Predictions of a model fitted to DFT for known or invented materials (not calculations).

| Compound | Space group | Case | Theory | Defect formation energy [eV] |
|---|---|---|---|---|
| AgIn3P2Te2 | #63 | neutral In vacancy defect, at the In-rich extreme | ML-r2SCAN+rVV10 | 2.6 |
| Sr3As2P4 | C2/c | neutral P vacancy, P-rich | ML-r2SCAN+rVV10 | 1.7 |
| Na2LiSb3Mo3O15 | #12 | neutral O vacancy defect, at the O-rich extreme | ML-DFT-r2SCAN | 4.0 |
| CaHg2CdSe4 | #121 | neutral Se vacancy defect, at the Se-rich extreme | ML-r2SCAN+rVV10 | 1.9 |
| SrMnN2 | #64 | neutral Sr vacancy defect, at the Sr-rich extreme | ML-DFT-r2SCAN | 3.8 |
| Li2Ba2CeO5 | #12 | neutral O vacancy defect, at the O-rich extreme | ML-DFT-r2SCAN | 5.6 |
| Ag6SiO4(CrO4) | #141 | neutral Ag vacancy defect, at the Ag-rich extreme | ML-DFT-r2SCAN | 0.7 |
| Ba4Nb3O10 | #139 | neutral O vacancy defect, at the O-rich extreme | ML-DFT-r2SCAN | 6.5 |
| Al2SbP | #122 | neutral P vacancy defect, at the P-rich extreme | ML-DFT-r2SCAN | 4.3 |
| BaAg2SnS4 | #121 | neutral Ag vacancy defect, at the Ag-rich extreme | ML-DFT-r2SCAN | 0.3 |
| ThGeSe | #139 | neutral Ge vacancy defect, at the Ge-rich extreme | ML-r2SCAN+rVV10 | 1.5 |
| Cs2K3NpO6 | #12 | neutral O vacancy defect, at the O-rich extreme | ML-DFT-r2SCAN | 2.9 |
| Ca4As2Se | #9 | neutral Se vacancy defect, at the Se-rich extreme | ML-r2SCAN+rVV10 | 5.1 |
| V12FeSi3 | #164 | neutral vanadium vacancy defect, at the V-rich extreme | ML-DFT-r2SCAN | 2.0 |
| PtPdGe3 | #107 | neutral Pt vacancy defect, at the Pt-rich extreme | ML-DFT-r2SCAN | 2.2 |
| Mg2Pd3Cu3 | Pmmm | neutral Cu vacancy, Cu-rich | ML-DFT-r2SCAN | 1.0 |